Surrogate-model predictions

Task: estimate the surrogate r2SCAN+rVV10 result for the Sb2TeSe2(0001)/tetragonal HfO2(101) interface.
Answer: ideal work of separation 0.3 J m-2

Task: estimate the surrogate r2SCAN+rVV10 result for the CoAl(111)/Ac(111) interface.
Answer: ideal work of separation 3.7 J m-2

Task: estimate the surrogate r2SCAN+rVV10 result for the PtSn(10-11)/TaS2(0001) interface.
Answer: ideal work of separation 1.3 J m-2

Q: What does surrogate r2SCAN+rVV10 give for the ScS(100)/Cu2ZnGeS4(110) interface (remark: this method failed a lab check: work of separation)?
A: The ideal work of separation is 0.6 J m-2.

Q: What does surrogate r2SCAN+rVV10 give for the NiSi(001)/TiAl(001) interface?
A: The ideal work of separation is 4.7 J m-2.

Q: What does surrogate r2SCAN+rVV10 give for Fm-3m ZrN(100) on P63mc MgTe(10-10) (remark: this method failed a lab check: work of separation)?
A: The ideal work of separation is 0.7 J m-2.

Q: What does surrogate r2SCAN+rVV10 give for P63/mmc Ti2GaC(0001) on Fm-3m Rb2S(110) (remark: this method failed a lab check: work of separation)?
A: The ideal work of separation is 1.2 J m-2.

Q: What does surrogate r2SCAN+rVV10 give for I4/mmm ZrAl3(001) on P63/mmc VP(10-10)?
A: The ideal work of separation is 2.6 J m-2.

Task: estimate the surrogate r2SCAN+rVV10 result for P-62m Pd2Ge(11-21) on Pm-3m CuAu3(111).
Answer: ideal work of separation 2.4 J m-2

Task: estimate the surrogate r2SCAN+rVV10 result for the Au(111)/LaCuOS(101) interface (remark: this method failed a lab check: work of separation).
Answer: ideal work of separation 1 J m-2

Q: What does surrogate r2SCAN+rVV10 give for the PrHg(100)/CoSi2(111) interface?
A: The ideal work of separation is 3.2 J m-2.

Q: What does surrogate r2SCAN+rVV10 give for P4mm BaTiO3(100) on R-3m TlBiTe2(01-12)?
A: The ideal work of separation is 0.4 J m-2.

Task: estimate the surrogate r2SCAN+rVV10 result for the Cs(110)/LaYO3(100) interface (remark: this method failed a lab check: work of separation).
Answer: ideal work of separation 0.3 J m-2

Task: estimate the surrogate r2SCAN+rVV10 result for the Ta2Si(211)/TiAl(001) interface.
Answer: ideal work of separation 4.8 J m-2

Task: estimate the surrogate r2SCAN+rVV10 result for the NbAu2(10-11)/Nb3B4(101) interface.
Answer: ideal work of separation 4.2 J m-2

Q: What does surrogate r2SCAN+rVV10 give for I41/amd Mo2N(001) on Pm-3m NdZn(100)?
A: The ideal work of separation is 2.9 J m-2.